Estimated by a model fitted to DFT

Task: estimate the estimated hybrid DFT (HSE06) result for the Ca<sub>Hf</sub>-Ta<sub>Hf</sub> associate in orthorhombic HfO<sub>2</sub> (Pca2<sub>1</sub>, no. 29).
Answer: association energy (Fermi level at the conduction band minimum, energy released on pairing) -1.26 eV

Task: estimate the ML-hybrid DFT (HSE06) result for the Mg<sub>Ga</sub>-Fe<sub>i</sub> associate in monoclinic Ga<sub>2</sub>O<sub>3</sub>.
Answer: association energy (neutral defects, energy released on pairing) 3.61 eV

Task: estimate the ML-predicted hybrid DFT (HSE06) result for the S<sub>C</sub>-S<sub>Si</sub> associate in 4H-SiC.
Answer: association energy (Fermi level in the middle of the gap, energy released on pairing) 0.26 eV

Task: estimate the estimated hybrid DFT (HSE06) result for Mo on Si's site next to interstitial Ni in diamond cubic Si (Fd-3m).
Answer: association energy (Mo<sub>Si</sub><sup>••</sup> + Ni<sub>i</sub><sup>×</sup> -> (Mo<sub>Si</sub>-Ni<sub>i</sub>)<sup>••</sup>, energy released on pairing) 0.06 eV

Q: What does surrogate hybrid DFT (HSE06) give for the Be<sub>Al</sub>-Fe<sub>Al</sub> associate in alpha-Al<sub>2</sub>O<sub>3</sub> (R-3c, no. 167)?
A: The association energy (neutral defects, energy released on pairing) is 0.75 eV.